ML-r2SCAN+rVV10 predicts that germanium-silicon-antimony-tellurium glass (13 at.% Ge, 7 at.% Si, 42 at.% Sb and 38 at.% Te) (remark: a learned potential made the glass) has a formation energy of 0.1 eV/atom.

ML-r2SCAN+rVV10 gives Al-Hf-Zr-O glass (cation ratio Al:Hf:Zr = 56:26:18) (remark: a learned potential made the glass) a formation energy of -3.5 eV/atom.

ML-r2SCAN+rVV10 gives Ta-Ba-Ti-Ge-O glass (cation ratio Ta:Ba:Ti:Ge = 55:21:14:10) (remark: a learned potential made the glass) a formation energy of -3.1 eV/atom.

ML-r2SCAN+rVV10 gives amorphous La55N28C17 at 3.137 g/cm³ (remark: a learned potential made the glass) a formation energy of -0.5 eV/atom.

ML-r2SCAN+rVV10 gives Si26.9Al11O46N16.2 glass (remark: a learned potential made the glass) a formation energy of -2.4 eV/atom.

ML-r2SCAN+rVV10 predicts that (Hf0.55Zr0.38Ti0.07)O2 glass (remark: a learned potential made the glass) has a formation energy of -3.7 eV/atom.

ML-r2SCAN gives amorphous Co74Zr13B13 (remark: a learned potential made the glass) a formation energy of 0.0 eV/atom.

ML-r2SCAN+rVV10 predicts that germanium-tellurium-selenium glass (17 at.% Ge, 54 at.% Te and 29 at.% Se) (remark: a learned potential made the glass) has a formation energy of 0.0 eV/atom.